Predictions of a model fitted to DFT for real and hypothetical materials.

MoSSe monolayer (S side down) on a Ti(112̄0) electrode; ML-r2SCAN+rVV10 with HSE06 band edges (remark: this method failed a lab check); electron barrier: 1.09 eV